La$_8$N$_3$O$_{23}$Ta$_6$ [P4mm] was studied in ML-r2SCAN+rVV10, where its plasma frequency along the direction where it is highest equals 1.39 eV.

Within ML-r2SCAN, NbP [P-6m2] is found to have a plasma frequency along the direction where it is highest of 2.45 eV.